Estimated by a model fitted to DFT

compound	space group	case	method	remark	result
silicon	#227	migration of the vanadium interstitial, diamond-cubic, q = +3	ML-estimated r²SCAN	-	migration barrier 1.29 eV
hafnon (HfSiO4)	-	Al_Hf-Cl_O pair	estimated HSE06	-	binding energy for Al_Hf(+1) + Cl_O(+2) → Al_Hf–Cl_O(+3) 1.09 eV
monoclinic HfO2	-	La on Hf's site next to Ni on Hf's site	ML-estimated HSE06	-	binding energy of the pair in charge state -4 -0.19 eV
cuprite Cu2O	-	nearest-neighbor pair of substitutional Zr on the Cu sublattice and a Mg atom occupying a Cu site	ML-HSE06	-	binding energy (positive if they attract) (Mg_Cu(0) + Zr_Cu(+1) → Mg_Cu–Zr_Cu(+1)) 0.35 eV
zinc-blende GaAs	F-43m	La substituting for Ga paired with Mo in place of one Ga atom	estimated HSE06	shallow levels aren't counted	ε(0/-1) above the valence band maximum 1.18 eV
TiSi2	Fddd	Be_Ti–V_Ti pair, C54	surrogate r2SCAN	-	migration energy 3.25 eV
LaAlO3	-	+3 state of interstitial Co atoms, rhombohedral	ML-estimated r2SCAN	-	migration enthalpy 2.56 eV
α-Ge	-	Te replacing a Ge atom paired with a Ni_i interstitial	ML-predicted HSE06	shallow levels aren't counted	thermodynamic charge transition level (+2/+1) from the valence band 0.68 eV
cubic CdTe	-	Ag substituting for Cd in the first coordination shell of a single C atom replacing Cd	surrogate HSE06	shallow levels aren't counted	transition level above valence band (+1/-1) 1.17 eV
GaP	F-43m	Cd migration by the vacancy mechanism, zinc-blende, on Ga's site, paired with a vacancy of Ga, charge -4	ML-estimated r2SCAN	-	migration enthalpy 2.1 eV
alpha-quartz SiO2	P3221	nearest-neighbour pair of one P atom in place of a host Si atom and one Lu atom in place of a host Si atom	surrogate HSE06	-	pair binding energy (Lu_Si(0) + P_Si(+1) → Lu_Si–P_Si(+1)) 0.74 eV
θ-Al2O3	-	nearest-neighbour pair of N at a site normally held by O and Mn at a site normally held by Al	ML-HSE06	-	energy lowering upon pairing, Mn_Al(+1) + N_O(+1) → Mn_Al–N_O(+2) 0.27 eV
wurtzite GaN	-	interstitial Cu atom and the Y_Ga substitutional defect side by side	ML-HSE06	shallow levels aren't counted	location of ε(+1/-1) above the valence band edge 3.07 eV
InGaZnO4	P2/m	Fe on Zn's site next to interstitial Co, an ordered alloy	estimated HSE06	-	binding energy (positive if they attract) (Fe_Zn(+1) + Co_i(+1) → Fe_Zn–Co_i(+2)) -0.05 eV
Si3N4	P63/m	Sb migration by the interstitial mechanism, β-phase, charge 0	ML-estimated r2SCAN	-	rate-limiting migration barrier 0.28 eV
orthorhombic Si2N2O	-	Hf atom at an interstitial site with charge +4	ML-r2SCAN	-	rate-limiting migration barrier 1.49 eV
4H-SiC	P63mc	Au occupying one Si site and Te occupying one Si site on neighbouring sites	ML-estimated HSE06	shallow levels aren't counted	(+2/+1) level measured from the valence band maximum 0.06 eV
2H-MoS2	-	Cl_S-Mo_S pair	estimated HSE06	-	energy released by the reaction Cl_S(0) + Mo_S(0) → Cl_S–Mo_S(0) 0.08 eV
bixbyite Sc2O3	-	Sc vacancy beside P in place of one O atom	ML-estimated HSE06	-	binding energy (positive if they attract) (P_O(+5) + v_Sc(-1) → P_O–v_Sc(+4)) 7.26 eV
wurtzite ZnO	P63mc	Ga on Zn's site next to Sn on Zn's site	ML-HSE06	-	pair binding energy (Ga_Zn(+1) + Sn_Zn(+1) + e⁻ → Ga_Zn–Sn_Zn(+1)) -0.05 eV
cubic InP	F-43m	nearest-neighbor pair of interstitial O and an extra, interstitial Mn atom	ML-HSE06	-	pair binding energy (Mn_i(+2) + O_i(0) → Mn_i–O_i(+2)) 0.37 eV
cubic GaSb	-	complex of a Ti_Ga substitution and a Mn interstitial	ML-estimated HSE06	-	binding energy, neutral complex from neutral partners 0.29 eV
TaN	P-6m2	S on Ta moving with a neighbouring V_Ta, WC-type	ML-r2SCAN	-	rate-limiting migration barrier 3.72 eV
zinc-blende BAs	-	F on As's site next to Si on As's site	ML-predicted HSE06	-	complex binding energy with E_F at the conduction band's bottom -0.13 eV